# Surrogate-model predictions for known or invented materials (not calculations)

1. amorphous Ge16Te34O50: ML-r2SCAN+D3 (remark: a learned potential made the glass) estimated bandgap without tail states 1.86 eV
2. Si–Sc–O–N glass (32.6 at.% Si, 2.5 at.% Sc, 57.2 at.% O and 7.8 at.% N): ML-r2SCAN (remark: a learned potential made the glass) estimated electronic band gap taking tail states into account 3.77 eV
3. Si–Sc–Ta–Ti–O–N glass (27.5 at.% Si, 7.6 at.% Sc, 1.5 at.% Ta, 1.5 at.% Ti, 39 at.% O and 22.9 at.% N): ML-HSE06 (remark: a learned potential made the glass) estimated electronic band gap taking tail states into account 3.66 eV
4. GeAsTe glass (atomic ratio Ge:As:Te = 9:17:74): ML-r2SCAN+D3 (remark: a learned potential made the glass) estimated bandgap without tail states 0.95 eV
5. GeAsSeS glass (atomic ratio Ge:As:Se:S = 8:20:21:51): ML-HSE06 (remark: a learned potential made the glass) estimated bandgap without tail states 2.70 eV
6. Si–Ta–La–O–N glass (32 at.% Si, 2.1 at.% Ta, 1.4 at.% La, 50.3 at.% O and 14.2 at.% N): ML-r2SCAN (remark: a learned potential made the glass) estimated electronic band gap taking tail states into account 2.93 eV
7. amorphous Sb23Ge5S60Te12: ML-HSE06 (remark: a learned potential made the glass) estimated bandgap without tail states 1.88 eV
8. amorphous As14Ge17Ga9Se41Te19: ML-r2SCAN+D3 (remark: a learned potential made the glass) estimated bandgap without tail states 1.36 eV